tetragonal Cr2(SO4)3 [P-4m2] was studied in ML-r2SCAN, where its minimum lattice thermal conductivity equals 1.49 W/m-K.
Within ML-r2SCAN+rVV10, cubic V2NbS6 [F-43m] (remark: probably metallic, and in good metals electrons carry most of the heat) is found to have a minimum lattice thermal conductivity of 0.765 W/m-K.
rhombohedral Ba4IrPd2 [R-3m] was studied in ML-r2SCAN (remark: probably metallic, and in good metals electrons carry most of the heat), where its minimum lattice thermal conductivity equals 0.262 W/m-K.
Within ML-r2SCAN, triclinic Ca6Si4H6C2O21 [P-1] is found to have a minimum lattice thermal conductivity of 1.65 W/m-K.
Within ML-r2SCAN, orthorhombic YGaOSe2 [Pca2_1] is found to have a minimum lattice thermal conductivity of 0.660 W/m-K.
Within ML-r2SCAN, orthorhombic Y3Np2Pd2Rh17 [Cmmm] (remark: probably metallic, and in good metals electrons carry most of the heat) is found to have a minimum lattice thermal conductivity of 0.88 W/m-K.
tetragonal Fe2Co4NiBe [P4/mmm] was studied in ML-r2SCAN (remark: probably metallic, and in good metals electrons carry most of the heat), where its minimum lattice thermal conductivity equals 1.54 W/m-K.
hexagonal Ba5Al5In [P-6m2] was studied in ML-r2SCAN (remark: probably metallic, and in good metals electrons carry most of the heat), where its minimum lattice thermal conductivity equals 0.412 W/m-K.
tetragonal Ba2Ni3In4Sn [P-4m2] was studied in ML-r2SCAN (remark: probably metallic, and in good metals electrons carry most of the heat), where its minimum lattice thermal conductivity equals 0.443 W/m-K.
Within ML-r2SCAN+U+rVV10, triclinic C5H6N2NiO6 [P-1] is found to have a minimum lattice thermal conductivity of 1.35 W/m-K.
orthorhombic Y6VZn5Ag2Pd14 [Cmmm] was studied in ML-r2SCAN (remark: probably metallic, and in good metals electrons carry most of the heat), where its minimum lattice thermal conductivity equals 0.719 W/m-K.
V4TaRu5 [P4/mmm] was studied in ML-r2SCAN (remark: probably metallic, and in good metals electrons carry most of the heat), where its minimum lattice thermal conductivity equals 1.15 W/m-K.